Surrogate-model predictions for possibly hypothetical materials (not first-principles results):

crystal & space group & system & method & remark & result \\
\hline
Zn4Te3Se & P-43m & Te and Zn on each other's sites, charge: 0 & ML-r2SCAN+rVV10 & - & ΔE for site exchange of a nearby atom pair 5.20 eV \\
monolayer phosphorene on NiAl(110) & - & - & ML-r2SCAN+rVV10 & - & ideal work of separation (unrelaxed) 1.47 J/m2 \\
GaSb/In0.375Al0.625As0.4375P0.5625, coherently strained to (001)-oriented InP & - & - & ML-HSE06+SOC & this method failed a lab check & band offset CBM(In0.375Al0.625As0.4375P0.5625) − CBM(GaSb) -0.22 eV \\
Y5AsSe4 & Immm & - & ML-r2SCAN+rVV10 & - & predicted energy band gap 0.00 eV \\
amorphous Ge46Al20Te18Se16 & - & - & an ML model of a learned potential & - & mass density 4.58 g/cm³ \\
ordered LuGa0.5Al0.5 & P-1 & - & ML-DFT (r2SCAN) & - & bulk elastic modulus 74 GPa \\
Ca1 O4 S1 & I4_1/a & (001) surface plane, from the bulk band edges & ML-DFT (r2SCAN) & - & ionization energy 8.00 eV \\
Cr1 Fe3 Si4 & R3 & (10-14) surface plane & ML-RPBE & - & DFT-RPBE adsorption energy E_ads of C 2.19 eV \\
Ag5 Pt1 Rh1 Sr1 & Imm2 & - & ML-DFT (r2SCAN) & - & plasma frequency 3.95 eV \\
HfCu in contact with amorphous SiO2 & - & - & ML-DFT (r2SCAN) & a learned potential made the glass & work of separation W_sep without relaxation 2.08 J/m2 \\
amorphous Si44Al40Sc10La6 oxynitride with 11% N & - & - & an ML model of a learned potential & - & mass density 3.02 g/cm³ \\
Ga3 Nb1 O14 Si2 Sr3 & P321 & - & ML-DFT (r2SCAN) & - & predicted energy band gap 4.28 eV \\